ML-r2SCAN+rVV10 predicts that NaNdTe₂ [R-3m] has a shear elastic modulus of 20.3 GPa.